Estimated by a model fitted to DFT

ML-HSE06 hybrid DFT gives the Y-Sn pair (YAl–SnAl) in wurtzite aluminium nitride (remark: shallow levels aren't counted) an ε(-1/+1) − Ev of 4.37 eV.

ML-HSE06 hybrid DFT gives interstitial F next to interstitial Ga in wurtzite GaN [P63mc] (remark: shallow levels aren't counted) an ε(0/+2) − Ev of 2.57 eV.